Surrogate-model predictions

compound & functional & remark & W_sep [J/m2] \\
\hline
P-6m2 zirconium monotelluride (10-11)/Pcca BiGaO3(001) interface & ML-r2SCAN+rVV10 & this method failed a lab check: work of separation & 2.2 \\
zirconium(0001) on a calcium molybdate (001) (scheelite structure) substrate & ML-r2SCAN+rVV10 & this method failed a lab check: a work of adhesion's change between two substrates & 2.8 \\
Im-3m molybdenum(100)/Pm-3m AuZn(111) interface & ML-r2SCAN+rVV10 & - & 3.6 \\
P6_3/mmc Nb2AlC(0001)/Cmcm YGe3(001) interface & ML-r2SCAN+rVV10 & - & 3.8 \\
Tl(0001) on LiTaO3(11−20) (lithium niobate structure) & ML-r2SCAN+rVV10 & this method failed a lab check: a work of adhesion's change between two substrates & 0.5 \\
Cmcm SrSn(010) on Pnma SrCaSi(100) & ML-r2SCAN+rVV10 & this method failed a lab check: work of separation & 0.9 \\
Ibam Ba2ZnBi2(010)/R-3m barium hexafluorotitanate (01-12) interface & ML-r2SCAN+rVV10 & - & 0.6 \\
Pm-3m thorium monotelluride (111)/P-3m1 CaO2H2(0001) interface & ML-r2SCAN+rVV10 & this method failed a lab check: work of separation & 0.8 \\
Pm-3m MgPd(110)/P6_3/mmc Ti2GaC(0001) interface & ML-r2SCAN+rVV10 & - & 3.4 \\
R-3m TlBiS2(10-14) on I4/mmm Nd2O2Te(103) & ML-r2SCAN+rVV10 & - & 0.9 \\
Fddd RuAl2(001)/Cmc2_1 Cs2Se3(110) interface & ML-r2SCAN+rVV10 & - & 0.9 \\
Cmcm Fe3Al2Si4(010) on P21/m ZrTe3(001) & ML-r2SCAN+rVV10 & - & 1.4 \\